Estimates for ideal, clean interfaces

Formula, Theory, Remark, Result
ScPt3(110)/cubic CdS(100) junction, estimated r²SCAN+rVV10, this method failed a lab check: work of separation, ideal work of separation (W_sep) 2.37 J/m2
rhombohedral CuAlO2(01-12)/CuCrO2(01-12) junction, estimated r²SCAN+rVV10, -, ideal work of separation (W_sep) 2.42 J/m2
InS(101)/Rb2PtCl6(111) junction, estimated r²SCAN+rVV10, -, ideal work of separation (W_sep) 0.37 J/m2
CaF2(111)/CuScS2(11-20) junction, estimated r²SCAN+rVV10, -, ideal work of separation (W_sep) 0.72 J/m2
MgTiO3(10−14)–AgMg(110) interface, estimated r²SCAN+rVV10, this method failed a lab check: a work of adhesion's change between two substrates, separation work 0.82 J/m2
LaCuO3(11-20)/AlB2(0001) junction, estimated r²SCAN+rVV10, -, ideal work of separation (W_sep) 5.49 J/m2
Y2Si2O7(110)–Rh(001) interface, estimated r²SCAN+rVV10, this method failed a lab check: a work of adhesion's change between two substrates, separation work 1.34 J/m2
Fm-3m Rh(100) on P4132 Mo3Al2C(100), estimated r²SCAN+rVV10, -, ideal work of separation (W_sep) 4.99 J/m2
P6/mmm NbAu2(11-20) on Pcca BiGaO3(001), estimated r²SCAN+rVV10, this method failed a lab check: work of separation, ideal work of separation (W_sep) 1.29 J/m2
P4/mmm TiAlN2(110) [rock salt (100)] on P-6m2 LiPd(10-10), estimated r²SCAN+rVV10, -, ideal work of separation (W_sep) 2.1 J/m2
TaNi3(001)/Ca3BiN(110) junction, estimated r²SCAN+rVV10, this method failed a lab check: work of separation, ideal work of separation (W_sep) 1.49 J/m2
Cs2GeF6(111)/Zn2SnO4(101) [spinel (111)] junction, estimated r²SCAN+rVV10, -, ideal work of separation (W_sep) 0.69 J/m2
Ir(111)/LuPd(100) junction, estimated r²SCAN+rVV10, -, ideal work of separation (W_sep) 5.02 J/m2
F-43m CuBr(111)A on P4/mmm K2PdCl4(100), estimated r²SCAN+rVV10, -, ideal work of separation (W_sep) 0.24 J/m2
Cu2ZnSnS4(001)/BeSe(100) junction, estimated r²SCAN+rVV10, -, ideal work of separation (W_sep) 1.83 J/m2
Pm-3m YbPd(111) on Fm-3m Au(110), estimated r²SCAN+rVV10, -, ideal work of separation (W_sep) 2.92 J/m2
Ca(001) on B-ended TiB2(0001) (aluminium diboride structure), estimated r²SCAN+rVV10, "this method has passed no lab check, and failed one on pairs that react", separation work 3.4 J/m2
Ti(0001)/BeS(100) junction, estimated r²SCAN+rVV10, this method failed a lab check: work of separation, ideal work of separation (W_sep) 2.18 J/m2
Ba3SnO(100)/ZrOS(110) junction, estimated r²SCAN+rVV10, this method failed a lab check: work of separation, ideal work of separation (W_sep) 1.52 J/m2
Im-3m Nb(110) on P42/mnm MgTa2O6(101), estimated r²SCAN+rVV10, this method failed a lab check: work of separation, ideal work of separation (W_sep) 2.02 J/m2
Na(110) on TaSi2(10−11) (C40 structure), estimated r²SCAN+rVV10, "this method has passed no lab check, and failed one on pairs that react", separation work 1.27 J/m2
Fm-3m Co2MnGa(100) on Fm-3m Al(100), estimated r²SCAN+rVV10, -, ideal work of separation (W_sep) 4.96 J/m2
MgAu(100)/LuMg(100) junction, estimated r²SCAN+rVV10, -, ideal work of separation (W_sep) 3.48 J/m2
Fm-3m Th(111) on P63/mmc Er(0001), estimated r²SCAN+rVV10, -, ideal work of separation (W_sep) 2.5 J/m2